AlP0.4375As0.5625–In0.625Al0.25Ga0.125P heterointerface grown on GaAs(001) by ML-HSE06 + spin-orbit coupling → predicted band gap E_g of the second layer 2.1 eV
In0.4375Ga0.5625As0.375Sb0.625–In0.25Al0.4375Ga0.3125As0.3125Sb0.6875 heterointerface grown on GaSb(001) by ML-HSE06 + spin-orbit coupling → predicted band gap E_g of the second layer 0.9 eV